Estimates for ideal, clean interfaces

* film of Fd-3m ZrMo₂(111) on Fm-3m CoSi₂(110): surrogate r²SCAN+rVV10 work of separation 4.57 J m-2
* Pm-3m NbIr3(100) on Pm-3m MgAu(111): surrogate r²SCAN+rVV10 work of separation 3.56 J m-2
* Fm-3m Ir(111) on I4122 CdAs2(110): surrogate r²SCAN+rVV10 (remark: this method failed a lab check: work of separation) work of separation 2.17 J m-2
* I4/mcm Ta5Ge3(110) on P-6m2 MoP(10-11): surrogate r²SCAN+rVV10 work of separation 4.03 J m-2
* film of Bi(0001) on TiSi-terminated Ti₅Si₃(10−11): surrogate r²SCAN+rVV10 (remark: this method has passed no lab check, and failed one on pairs that react) work of separation 1.31 J m-2
* film of Pd(111) on Al-terminated AlB₂(0001): surrogate r²SCAN+rVV10 (remark: this method has passed no lab check, and failed one on pairs that react) work of separation 4.88 J m-2
* film of I4/mmm Hf₃Te₂(001) on Fd-3m PrMg₂(111): surrogate r²SCAN+rVV10 work of separation 1.12 J m-2
* film of Ca(111) on Si₂N₂O(110): surrogate r²SCAN+rVV10 (remark: this method failed its lab check) work of separation 2.44 J m-2
* Fm-3m NbN(100) on Cmce Ba2PdF6(100): surrogate r²SCAN+rVV10 (remark: this method failed a lab check: work of separation) work of separation 1.51 J m-2
* film of P4₂/mnm IrO₂(110) on P4/mmm PdHg(110): surrogate r²SCAN+rVV10 work of separation 1.57 J m-2
* film of I-42d AgGaSe₂(110) on I-42d MgSiAs₂(110): surrogate r²SCAN+rVV10 work of separation 1.23 J m-2
* film of I4/mmm TaNi₂(110) on F-43m ZnS(110): surrogate r²SCAN+rVV10 (remark: this method failed a lab check: work of separation) work of separation 1.95 J m-2
* film of Pm-3n V₃Ge(110) on Fm-3m LiBr(110): surrogate r²SCAN+rVV10 (remark: this method failed a lab check: work of separation) work of separation 0.91 J m-2
* film of I4/mmm TiAl₃(101) on Pnma Co₂Si(001): surrogate r²SCAN+rVV10 work of separation 4.63 J m-2
* Cmcm YSi(010) on I4/mcm Fe2B(211): surrogate r²SCAN+rVV10 work of separation 2.37 J m-2
* film of I4/mmm HfH₂(101) on Pbca ZnAs(001): surrogate r²SCAN+rVV10 (remark: this method failed a lab check: work of separation) work of separation 1.54 J m-2
* film of P-3m1 Ho₂O₂Se(0001) on P2₁/c HfO₂(10-1): surrogate r²SCAN+rVV10 work of separation 1.8 J m-2
* film of Pm-3m LuMg(100) on P6₃/mmc Cd(10-11): surrogate r²SCAN+rVV10 work of separation 2.42 J m-2
* film of P6₃/mmc NiSb(10-11) on Pnnm PtGe₂(101): surrogate r²SCAN+rVV10 work of separation 2.29 J m-2
* film of Pm-3m RuAl(110) on I4/mmm CaO₂(001): surrogate r²SCAN+rVV10 (remark: this method failed a lab check: work of separation) work of separation 5.63 J m-2
* P6/mmm BaAg5(11-21) on Im-3m Ta(100): surrogate r²SCAN+rVV10 work of separation 2.59 J m-2
* film of I-42m Cu₂HgSiTe₄(110) on F-43m ZnTe(110): surrogate r²SCAN+rVV10 work of separation 0.57 J m-2
* P4132 Ta3Al2C(110) on Fm-3m Rb2PtCl6(110): surrogate r²SCAN+rVV10 (remark: this method failed a lab check: work of separation) work of separation 1.39 J m-2
* Immm V3B4(112) on P63/mmc ScTe(10-10): surrogate r²SCAN+rVV10 work of separation 1.38 J m-2